Surrogate-model predictions

Within surrogate HSE06, substitutional Si on the Ga site and Ti on the Ga sublattice on neighbouring sites in wurtzite GaN (remark: shallow levels aren't counted) is found to have a position of the +2/+1 level above the VBM of 2.35 eV.
Within estimated HSE06, a complex of Li in place of one Al atom and Y at an Al site in α-Al2O3 (remark: shallow levels aren't counted) is found to have a position of the 0/-1 level above the VBM of 1.4 eV.
A vacancy of Al next to interstitial Li in wurtzite AlN was studied in ML-predicted HSE06 (remark: shallow levels aren't counted), where its transition level above valence band (-1/-2) equals 2.16 eV.
Within surrogate r2SCAN, the -2 state of substitutional I on the C sublattice diffusing with a C vacancy in 3C-SiC is found to have a migration energy of 4.74 eV.
A complex of a Zn_C substitution and a Cr interstitial in diamond (C) was studied in estimated HSE06, where its binding energy at E_F = the conduction band's bottom equals 1.83 eV.
A complex of Ga in place of one Sn atom and interstitial Be in rutile SnO2 (space group P42/mnm) was studied in surrogate HSE06, where its binding energy (positive if they attract) (Ga_Sn(-1) + Be_i(+2) → Ga_Sn–Be_i(+1)) equals 1.41 eV.
N at a site normally held by O in the first coordination shell of one Cd atom in place of a host Hf atom in polar orthorhombic HfO2 was studied in surrogate HSE06, where its charge-conserving binding energy for Cd_Hf(-2) + N_O(+3) → Cd_Hf–N_O(+1) equals 2.18 eV.
Interstitial Ti carrying total charge +2 in CdTe (zinc-blende) was studied in ML-r2SCAN, where its migration barrier equals 1 eV.
The In_Ga-Zn_Ga complex in β-Ga2O3 was studied in surrogate HSE06, where its neutral binding energy equals 0.03 eV.
Within ML-HSE06, a nearest-neighbor pair of Cd substituting for Si and B replacing a Si atom in β-Si3N4 (space group P63/m) is found to have a binding energy (positive if they attract) (between neutral defects) of 0.88 eV.
Within ML-HSE06, the Ca_B substitutional defect with the Sn-on-B substitution as its nearest neighbour in h-BN (space group P63/mmc) is found to have a binding energy, neutral complex from neutral partners of 3.05 eV.